Estimates, from a fitted model

ML-estimated band gap [electron volts]
Os0.8Pt0.2S2 (space group Pa-3) 1.18
Rb2CuSbSe4 1.38
ZnLi6Ag3In3Br20 2.94
PIn3O6 (space group C2) 3.43
ZnIn0.4P1.6 1.23
Ba3TiZnO6 3.73
Si3Au3Al1.6Sn0.4P6 1.15
La3MnAlTe7 1.12
NaLa(CO3)2 6.38
Cd2GeSe4 (space group Pnma) 1.75
Sr3As2 1.17
ZnSc2S2Se2 1.66
Sm0.03B1.97S2O9 7.80
K2Nd2Ti2.25Zr0.75O10 3.46
ErCu0.1Li0.9S2 (space group I41md) 2.64
Pr1.88Gd0.12TeO2 2.45
MgAg2SiS4 3.27
PbFe2S3 (space group Cmcm) 0.39
GeSe0.05S0.95 1.58
Bi0.44La1.56Ti2O7 3.30
Rb1.97Ag0.03GeB4O9 5.03
PrHf3N5 1.59
Ba3MoBi1.9Ta0.1O9 2.51
K0.9Cs0.1BiSe2 0.96